According to ML-r2SCAN+U, TlFe<sub>3</sub>(SO<sub>4</sub>)<sub>2</sub>(OCu)<sub>6</sub> in R-3m (remark: without LO-TO splitting) has a top zone-centre optical mode of 1051 cm^-1.